1. Cs2LiPI6 (Fm-3m): ML-r2SCAN+rVV10 shifted to the HSE06 gap photon energy hν at the 10 per micron onset of direct absorption 2.44 eV
2. Pnma CaZrO3(010) on Pnma Ca3SiO(110): ML-r2SCAN+rVV10 d_min (film–substrate) 2.20 angstrom
3. BeInAl2AsSe4 (P1): ML-r2SCAN+rVV10 cohesion energy 3.93 eV atom⁻¹
4. ScMnGa3 (P4/nmm): ML-r2SCAN+rVV10 cohesion energy 3.81 eV atom⁻¹
5. Sr2AgScO4 (P1), at T = 300 K: ML-r²SCAN ω at 90% κ_ph accumulation 236 cm-1
6. NiSn2Te4 (P-42m): ML-r2SCAN+rVV10 λ at the reflectance dip 545 nm
7. RaGa2Si2O8 (C2/c): ML-r²SCAN cohesion energy 5.77 eV atom⁻¹
8. Ba2HgAs2 (Cmc21): ML-r2SCAN+rVV10 E(VB) − E(VB−1) 0.096 eV
9. Rh(111)/TaN-terminated ε-TaN-type TaN(0001) interface: ML-r2SCAN+rVV10 interfacial distance 2.02 angstrom
10. Cs2K2CdSb2 (R-3m): ML-r2SCAN+rVV10 shifted to the HSE06 gap refractive index perpendicular to the c axis at 589 nm 2.59
11. tetragonal zinc orthotitanate, Al-for-Ti substitution (Al_Ti): ML-r2SCAN with HSE06 band edges (remark: further charges may be stable) donor ionization energy (+1/0) 3.56 eV
12. Cu2HfSe3 (C2/m): ML-r2SCAN+rVV10 cohesion energy 4.70 eV atom⁻¹
13. Ta4Hf3Pd (P4/mmm): ML-r²SCAN ε_2 at 0.75 eV excluding the intraband (Drude) term 62
14. MgCrO4 (magnesium chromate) (Cmcm), H at an interstitial site (H_i): ML-DD-RSH-CAM (remark: further charges may be stable) donor ionization energy (+1/0) 2.12 eV
15. Zn2O3F3 (R-3): ML-r2SCAN shifted to the HSE06 gap photon energy hν at the 10 per micron onset of direct absorption 2.81 eV
16. Y4SnBiN (Cmcm): ML-r2SCAN+rVV10 elastic tensor component C33 145 GPa